Surrogate-model predictions

formula  theory  remark  work of separation W$_{sep}$ [J/m²]
Fm-3m ZrB12(100) on P6/mmm YB2(10-11)  ML-estimated r2SCAN+rVV10  -  3.4
cubic Fe (111) on top of orthorhombic InS (010)  ML-estimated r2SCAN+rVV10  this method failed a lab check: work of separation  2.5
cubic GaAs (111)A on top of orthorhombic RuGa$_2$ (001)  ML-estimated r2SCAN+rVV10  -  1.6
rhombohedral Bi$_4$Se$_3$ (0001) on top of tetragonal La$_2$O$_2$Te (102)  ML-estimated r2SCAN+rVV10  this method failed a lab check: work of separation  0.5
Pnma PtSi(100) on Imma MgB7(001)  ML-estimated r2SCAN+rVV10  this method failed a lab check: work of separation  3.5
P6/mmm LaCu2(0001) on P42/mnm RuO2(100)  ML-estimated r2SCAN+rVV10  -  4.2
cubic NbRuSb (100) on top of rock-salt KF (100)  ML-estimated r2SCAN+rVV10  -  0.5
fcc Ag (111) on top of rhombohedral B$_{13}$C$_2$ (0001)  ML-estimated r2SCAN+rVV10  -  2.2
P63/mmc Cd(10-10) on R-3m Ba3Nb2O8(01-12)  ML-estimated r2SCAN+rVV10  this method failed a lab check: work of separation  0.5
Pm-3m TbMg(100) on Im-3m K(100)  ML-estimated r2SCAN+rVV10  -  0.7
orthorhombic Cu$_3$Sn (100) on top of cubic MgAl$_2$O$_4$ (100)  ML-estimated r2SCAN+rVV10  this method failed a lab check: work of separation  1.1
I-42d CuAlS2(101) on I-42d CuGaS2(101)  ML-estimated r2SCAN+rVV10  -  1.8
tetragonal ZrH$_2$ (112) on top of cubic TmMg (100)  ML-estimated r2SCAN+rVV10  -  2.2
marcasite-type CuSe$_2$ (010) on top of β-TeO$_3$ (01$\bar{1}$2)  ML-estimated r2SCAN+rVV10  this method failed a lab check: work of separation  1.2
fluorite-type PrH$_2$ (110) on top of tetragonal Y$_2$BiO$_2$ (101)  ML-estimated r2SCAN+rVV10  -  1.2
tetragonal TiAl$_3$ (101) on top of TiO$_2$ (101) (P4$_2$/mnm)  ML-estimated r2SCAN+rVV10  this method failed a lab check: work of separation  2.5
hexagonal LaCu$_2$ (10$\bar{1}$0) on top of orthorhombic Ni$_2$Ge (101)  ML-estimated r2SCAN+rVV10  -  3.1
I-42d AgGaTe2(110) on I4/mmm Ba2PbO4(110)  ML-estimated r2SCAN+rVV10  -  0.8
P63/mmc Ti(0001) on Pnma BaI2(001)  ML-estimated r2SCAN+rVV10  this method failed a lab check: work of separation  1
tetragonal Pr$_2$O$_2$Te (101) on top of orthorhombic SrGd$_2$O$_4$ (100)  ML-estimated r2SCAN+rVV10  -  1.1
fcc Al (100) on top of cubic CoSi$_2$ (111)  ML-estimated r2SCAN+rVV10  -  2.3
β-TeO$_3$ (12$\bar{3}$2) on top of rhombohedral NaRhO$_2$ (10$\bar{1}$4)  ML-estimated r2SCAN+rVV10  -  1.7
orthorhombic YGe (010) on top of cubic TmAu (111)  ML-estimated r2SCAN+rVV10  -  2.2
hexagonal Pd$_2$Si (0001) on top of orthorhombic TiSi (001)  ML-estimated r2SCAN+rVV10  -  3